Estimates for ideal, clean interfaces

Fm-3m Ag (110)/P63/mmc AlTi4N3 (0001) junction by ML-r2SCAN+rVV10 → work of separation 3 J/m²
I4/m Zr5Te4(100) on R-3m RbSmO2(10-14) by ML-r2SCAN+rVV10 (remark: this method failed a lab check: work of separation) → work of separation 0.5 J/m²
P3121 BeF2(10-10) on P2/c ScTaO4(010) by ML-r2SCAN+rVV10 → work of separation 1.6 J/m²
P63/mmc La (0001)/I4/mmm HfH2 (101) junction by ML-r2SCAN+rVV10 → work of separation 1.9 J/m²
Fm-3m Cu(100) on Im-3m Ta(100) by ML-r2SCAN+rVV10 → work of separation 3.8 J/m²
Fm-3m HfN (100)/Pnma Pd3B (110) junction by ML-r2SCAN+rVV10 → work of separation 2.9 J/m²
R-3m AgScO2 (01-12)/P4/nmm BaHI (001) junction by ML-r2SCAN+rVV10 → work of separation 0.3 J/m²
P42/mnm MnF2 (100)/I41/a CaMoO4 (101) junction by ML-r2SCAN+rVV10 → work of separation 0.8 J/m²
Pnma CaTiO3 (010)/R-3m RbLaO2 (10-14) junction by ML-r2SCAN+rVV10 → work of separation 2.3 J/m²
P63/mmc PdTe (10-11)/P6/mmm LaZn5 (11-21) junction by ML-r2SCAN+rVV10 → work of separation 2.2 J/m²
Fm-3m TiN (100)/Pnma CaH2 (011) junction by ML-r2SCAN+rVV10 (remark: this method failed a lab check: work of separation) → work of separation 1.2 J/m²
Ru(0001) on Ni2Si(100) (Co2Si structure) by ML-r2SCAN+rVV10 (remark: this method has passed no lab check, and failed one on pairs that react) → work of separation 4.4 J/m²
I4/mmm Ca4Bi2O (001)/P-3m1 Pr2O3 (0001) junction by ML-r2SCAN+rVV10 → work of separation 0.8 J/m²
Fm-3m Rh2P (100)/Fm-3m RbF (100) junction by ML-r2SCAN+rVV10 (remark: this method failed a lab check: work of separation) → work of separation 0.6 J/m²
I4/mmm Pa (110)/P63/mmc Os (10-11) junction by ML-r2SCAN+rVV10 → work of separation 5.8 J/m²
P213 ZrOS(110) on Fm-3m HgF2(110) by ML-r2SCAN+rVV10 → work of separation 2.1 J/m²
I4/m Ti4O5 (100)/I41/amd YSi2 (103) junction by ML-r2SCAN+rVV10 → work of separation 1.9 J/m²
P63/mmc Ti2AlC (0001)/P42/mmc PtS (101) junction by ML-r2SCAN+rVV10 (remark: this method failed a lab check: work of separation) → work of separation 3.9 J/m²
Fm-3m Cu (111)/R-3m NaErS2 (10-11) junction by ML-r2SCAN+rVV10 (remark: this method failed a lab check: work of separation) → work of separation 1.1 J/m²
I4/mmm HfH2 (101)/Cmcm NiB (110) junction by ML-r2SCAN+rVV10 → work of separation 3.4 J/m²
P4/mmm NbRu (101)/P4/mmm MnPt (001) junction by ML-r2SCAN+rVV10 → work of separation 4.2 J/m²
P63/mmc Ru (0001)/P4/mcc NbTe4 (111) junction by ML-r2SCAN+rVV10 → work of separation 2.6 J/m²
Pm-3n Mo3Ge (111)/Fm-3m Co2FeAl (111) junction by ML-r2SCAN+rVV10 → work of separation 5.3 J/m²
P3121 BeF2(10-11) on P213 FeSi(100) by ML-r2SCAN+rVV10 → work of separation 0.8 J/m²